All values below are estimates from a machine-learned model of what the named method would give, not calculations or measurements. Some random noise has been added.

What does ML-HSE06 give for the stepwise interstitial binding energy of the Ta interstitial bound to a vacancy whose nearest neighbours include four C in silicon (remark: all defects neutral)? 3.83 eV.
Result for an interstitial O atom with the Al_i defect as its nearest neighbour in SiGe, ordered as zinc blende (the real alloy is random), ML-HSE06 level, binding energy (cost of moving the two defects far apart, all species neutral): 1.24 eV.
The ML-HSE06 defect-pair binding energy (all species neutral, positive for attraction) for Na at a site normally held by Si next to H at an interstitial site in SiGe, ordered as zinc blende (the real alloy is random) is about 2.3 eV.
For Cu(111) on B-ended aluminium diboride-type NbB2(0001) with B impurities at 8.0e14 cm⁻² trapped beneath the film (remark: not checked against measurements), ML-r2SCAN gives the relaxed adhesion energy (work per area to split the interface, minimized over which surface keeps the impurity) as about 2.2 J/m².
